{"formula": "TiTaTc2", "sg": "Fm-3m", "xc": "ML-r²SCAN", "estimated E_g [eV]": 0.00}
{"formula": "Fm-3m TiN(100) on I-42d AgAlS2(101)", "xc": "ML-r²SCAN+rVV10", "remark": "this method failed a lab check", "work of separation W_sep [J/m2]": 0.94}
{"formula": "BiMg2VO6", "sg": "Pnma", "xc": "ML-r²SCAN", "ε(0)": 12.0}
{"formula": "Hf2TcIn", "sg": "Fm-3m", "xc": "ML-r²SCAN+rVV10", "E_f [eV atom⁻¹]": -0.26}